formula	symmetry	method	remark	result
LiZnP (110) (F4̄3m) covered by Rb₂Te (111) (Fm3̄m)	-	ML-r2SCAN+rVV10 with HSE06 band edges	-	valence band step from LiZnP to Rb₂Te -0.74 eV
Ba₂BiI₂K	R3̄m	ML-r2SCAN+rVV10	-	m_e* 0.46 m_0
AlP₀.₉₃₇₅As₀.₀₆₂₅/Al₀.₀₆₂₅Ga₀.₉₃₇₅As₀.₁₂₅P₀.₈₇₅ on a (001) InP substrate	-	ML-HSE06 with spin–orbit coupling	this method failed a lab check	valence band step from Al₀.₀₆₂₅Ga₀.₉₃₇₅As₀.₁₂₅P₀.₈₇₅ to AlAs₀.₀₆₂₅P₀.₉₃₇₅ -0.53 eV
CaGa₂Sr	Amm2	ML-r²SCAN	-	predicted E_g 0.00 eV